CaAg3Sn2Pt4 [P3m1, #156] / ML-PBEsol / magnetic moment 0.000 μB per atom
AlRhO2(OH)2 [P21, #4] / ML-r2SCAN+U / magnetic moment 0.000 μB per atom
Sc2Pd5GeSi2 [P4/mbm, #127] / ML-r2SCAN / magnetic moment 0.000 μB per atom
CaHf2As9Au4 [P2221, #17] / ML-r2SCAN / magnetic moment 0.000 μB per atom